According to ML-r2SCAN, a single K ↔ Co site swap in Pt2CoKO6 in No. 162 (charge: 0) has a formation energy of a close antisite pair of 5.60 eV.
According to ML-r2SCAN, Pd and Zn on each other's sites in BaPdZnSn2 in P4/nmm (charge: 0) has a formation energy of a close antisite pair of 0.35 eV.
At the ML-r²SCAN+rVV10 level, a single In ↔ Y site swap in In3YS6 in No. 146 (charge: 0) shows a formation energy of a close antisite pair of -0.14 eV.
At the ML-r2SCAN level, a single Co ↔ Pt site swap in Pt5Co4Fe in No. 47 (charge: 0) shows a formation energy of a close antisite pair of 0.21 eV.